Neural-network predictions.

1. CdWO3F2 [C2/m]: ML-r2SCANh static dielectric constant κ 9
2. Ir6BeS4Al (10-2) surface [P21]: ML-r2SCAN work function Φ 5.1 eV
3. KAl3Si3O10(OH)2 [Cc], interchange of one Si atom and one H atom, charge: 0: ML-r2SCAN swap energy ΔE_swap for two nearby atoms 5.3 eV
4. LiSrBO3 [P21/c], Sr and Li on each other's sites, charge: 0: ML-r2SCAN swap energy ΔE_swap for two nearby atoms 2.5 eV
5. CuAl5Te8 [P-42m]: ML-r2SCAN+rVV10 (remark: without LO-TO splitting) highest phonon wavenumber at q = 0 (without LO–TO splitting) 370 cm⁻¹
6. ordered Ca0.125Ba0.875 (001) surface [C2/m]: ML-r2SCAN+D4 work function Φ 2.4 eV
7. SrMg2Ni intermetallic [Cmcm]: ML-r2SCAN+rVV10 predicted VBM–CBM gap 0.0 eV
8. GaSb0.5As0.5/InP0.75As0.25 heterostructure (substrate: In0.25Ga0.75As(001)): ML-HSE06 + SOC (remark: this method failed a lab check) ΔE_c (second layer relative to the first layer) -0.4 eV
9. InSe3 (indium selenide) [Cmcm]: ML-r2SCAN+rVV10 predicted VBM–CBM gap 0.0 eV
10. β-AlIn0.25Ga0.75O3/β-Al1.5Ga0.5O3 on β-Al0.5Ga1.5O3(001): an ML model of a dielectric-dependent hybrid + SOC (remark: this method failed a lab check) ΔE_v (first layer relative to the second layer) 0.2 eV
11. Si2N2O(110)–Cu(001) interface: ML-r2SCAN+rVV10 with HSE06 band edges n-type Schottky barrier height 4.2 eV
12. LaSmSiO5 [R3]: ML-r2SCAN+rVV10 formation energy -3.6 eV per atom